Surrogate-model predictions

Formula; Functional; Remark; Result
NiGe(101)/ScGe(111); estimated r2SCAN+rVV10; -; work of separation per unit area 2.57 J m⁻²
CuAu(101)/TiO₂(101) (anatase type) stack; estimated r2SCAN+rVV10; this method failed a lab check: a work of adhesion's change between two substrates; interface separation energy 0.65 J m⁻²
Pnma Ru2Si(010) on P42/mnm MgF2(101); estimated r2SCAN+rVV10; this method failed a lab check: work of separation; work of separation per unit area 0.65 J m⁻²
LaGa₂(10-11)/BaF₂(111); estimated r2SCAN+rVV10; this method failed a lab check: work of separation; work of separation per unit area 0.59 J m⁻²
Fm-3m Co2MnAl(111) on I4/mmm Pt2Si(112); estimated r2SCAN+rVV10; -; work of separation per unit area 3.9 J m⁻²
PdAs₂(100)/HfSi₂(010); estimated r2SCAN+rVV10; -; work of separation per unit area 2.72 J m⁻²
P63/mmc TaS2(0001) on Pm-3m ThRh3(111); estimated r2SCAN+rVV10; -; work of separation per unit area 2.37 J m⁻²
Hf₂S(10-10)/Pt₂Si(112); estimated r2SCAN+rVV10; -; work of separation per unit area 2.82 J m⁻²
Cr(110)/V₃B₂(100); estimated r2SCAN+rVV10; -; work of separation per unit area 5.04 J m⁻²
CdCl₂(0001)/GaAsO₄(0001); estimated r2SCAN+rVV10; -; work of separation per unit area 0.35 J m⁻²
Fm-3m AgBr(100) on P-4m2 InGaAs2(001) [zincblende (100)]; estimated r2SCAN+rVV10; -; work of separation per unit area 0.94 J m⁻²
Nb₅Se₄(100)/La₂O₂S(0001); estimated r2SCAN+rVV10; this method failed a lab check: work of separation; work of separation per unit area 0.5 J m⁻²